Estimates for ideal, clean interfaces

Task: estimate the ML-predicted r2SCAN+rVV10 result for bcc Cs(110)/monoclinic HfTe3(001).
Answer: work of separation per unit area 0.92 J m-2

Q: What does ML-predicted r2SCAN+rVV10 give for hexagonal YCu5(11-21)/monoclinic TaAs2(10-1)?
A: The work of separation per unit area is 2.27 J m-2.

Q: What does ML-predicted r2SCAN+rVV10 give for Ce(001) on GaPO4(01−12) (berlinite structure) (remark: this method failed a lab check: a work of adhesion's change between two substrates)?
A: The interface separation energy is 2.29 J m-2.

Q: What does ML-predicted r2SCAN+rVV10 give for fcc Rh(100)/hexagonal Si3N4(10-10) (remark: this method failed a lab check: work of separation)?
A: The work of separation per unit area is 3.06 J m-2.